{"compound": "MnPtGe (manganese platinum germanide)", "space_group": "F-43m", "method": "ML-r2SCAN", "lead of parallel spins over the best other order [meV per magnetic atom]": 49}
{"compound": "intermetallic NiIrSn2", "space_group": "Pnnm", "method": "ML-r2SCAN", "cohesive energy [eV/atom]": 4.84}
{"compound": "NaYGeSe3", "space_group": "P21/m", "method": "ML-r²SCAN+rVV10 shifted to the HSE06 gap", "direct absorption at 589 nm [per μm]": 5.0}
{"compound": "KHf2N3 (potassium hafnium nitride)", "space_group": "P63/mmc", "method": "ML-r2SCAN", "hole mass (in the ab plane) [m_e]": 0.54}
{"compound": "BeAu2SiTe4", "space_group": "I-4", "method": "ML-r²SCAN+rVV10", "highest longitudinal phonon frequency at gamma [cm-1]": 436}
{"compound": "V2ScGeN", "space_group": "P4/mmm", "method": "ML-r2SCAN", "interband ε2 (5 eV)": 9.1}
{"compound": "KZn2(ScO3)F2", "space_group": "R32", "method": "ML-r2SCAN", "widest phonon gap [cm-1]": 35}
{"compound": "intermetallic Zr2ScIr", "space_group": "P4/mmm", "method": "ML-r2SCAN", "magnon bandwidth [meV]": 441}
{"compound": "intermetallic TiMo2Ga", "space_group": "Ama2", "method": "ML-r2SCAN", "least unscreened plasma energy over polarisations [eV]": 2.91}
{"compound": "Ba3Ga3SbSi2O14", "space_group": "P321", "method": "ML-r2SCAN", "total infrared intensity [km/mol]": 14565}
{"compound": "intermetallic Sr10InSnRh8", "space_group": "C2/m", "method": "ML-r2SCAN", "permittivity at 633 nm (ε2)": 14.5}
{"compound": "BaMg3Fe8Ge8", "space_group": "P-3m1", "method": "ML-r2SCAN", "width of hyperbolic range [eV]": 0.000}